# Properties predicted by machine learning for possibly hypothetical materials

| Crystal | Symmetry | System | Theory | Remark | Result |
|---|---|---|---|---|---|
| barium fluoride | Fm3̄m | at 300 kelvin | ML-DFT-r2SCAN | - | lattice thermal conductivity κ_pure of isotopically pure material 7.8 W/(m·K) |
| tin dioxide | P4₂/mnm | single O ↔ Sn site swap, charge: 0 | ML-DFT-r2SCAN | - | close anti-site pair energy 12.34 eV |
| cadmium metaarsenate (101̄0) on top of hafnium disilicide (021) | - | - | ML-r2SCAN+rVV10 | this method failed a lab check | work of separation per unit area 2.57 J/m² |
| La2OCl4 | P21/m | neutral O vacancy, O-rich | ML-DFT-r2SCAN | - | formation energy 6.77 eV |
| RuZn₃ | I4/mmm | (001) slab | ML-DFT-r2SCAN | - | vacuum work function 4.16 eV |
| Hf₂ZrGe₃ | Pnma | - | ML-DFT-r2SCAN | - | predicted band-gap energy 0.00 eV |
| AlTeRu₇S₁₄ | P1̄ | - | ML-r2SCAN+rVV10 | - | direction-averaged coefficient of linear thermal expansion (CLTE) at room temperature 6.9 ppm/°C |
| titanium aluminide (110)/bismuth selenide (0001) | - | - | ML-r2SCAN+rVV10 with HSE06 band edges | this method failed a lab check | n-type barrier height -0.69 eV |
| Mg₂HfZn₆ | Immm | (110) slab | ML-DFT-r2SCAN | - | vacuum work function 4.06 eV |
| Zr₇As₂P₂ | Imm2 | - | ML-DFT-r2SCAN | - | predicted band-gap energy 0.00 eV |
| Ba0.5Pb0.5ZrO3/SrZr0.25Ge0.75O3 on BaTiO3(001) | - | - | an ML model of a dielectric-dependent hybrid + spin-orbit coupling | this method failed a lab check | hole barrier from Ba₀.₅Pb₀.₅ZrO₃ into SrZr₀.₂₅Ge₀.₇₅O₃ 0.65 eV |
| amorphous Hf63Mg37 oxynitride with 30% N | - | - | ML-r2SCAN+rVV10 | a learned potential made the glass | energy of formation ΔEf -2.86 eV per atom |
| Y₂₃.₆Al₈.₅Si₆.₆O₆₁.₃ glass | - | - | ML-DFT-HSE06 | a learned potential made the glass | predicted band gap including tail states 5.30 eV |
| HgBeO₂ | R3̄m | point defect C_O | ML-r2SCAN with HSE06 band edges | further charges may be stable | ε(0/-) − Ev 2.42 eV |
| CuGaF₆ | R3̄ | point defect Ga_Cu | ML-r2SCAN with HSE06 band edges | further charges may be stable | ε(+/0) − Ev 1.07 eV |
| SrIn₂N₂ | P6₃/mmc | - | ML-DFT-r2SCAN | - | formation energy from the elements -0.46 eV per atom |